Output of a DFT surrogate:

crystal; symmetry; functional; result
La2Mg10Ni2Bi4O21; P-1; ML-r2SCAN and HSE06; maximum polar LO phonon wavenumber 722 1/cm
MnPtAu; Cm; ML-DFT (r2SCAN); cohesive energy including spin-orbit coupling 4.42 eV/atom
Ba₆Ti₅NbO₁₇N; Cmc2₁; ML-DFT (r2SCAN); ρ 5.85 g/cm³
Ca2Al3FePd3Ru; Cmmm; ML-DFT (r2SCAN); C33 149 GPa
LiCuCr₄Te₈; F4̄3m; ML-DFT (r2SCAN); interband part of Im ε(ω) at a photon energy of 1 eV 8.6
YLuO₃; Pnma; ML-r2SCAN, of the electrons alone, at long wavelengths; birefringence 0.063
ScY₄Ag₅; P4/mmm; ML-DFT (r2SCAN); lowest plasmon frequency 11.2 eV
C₁₆H₆AuZnF₁₀Br₂; P1; ML-r2SCAN+rVV10 shifted to the HSE06 gap; theoretical maximum power conversion efficiency of a 0.5 μm thick solar cell from direct absorption 4.2 %
Sr2Sn3O8; C2/m; ML-DFT (r2SCAN); vibrational Helmholtz energy A_vib at 298 K 33 meV atom⁻¹
Ta₂Ni₃Ga; Cmmm; ML-DFT (r2SCAN); spectral position of the reflectivity minimum 577 nm
CaZrN₂; R3̄m; ML-DFT (r2SCAN); electron-polaron binding energy Eb 63 meV
NbMn₄Zn; F4̄3m; ML-DFT (r2SCAN); modulus of elasticity 184 GPa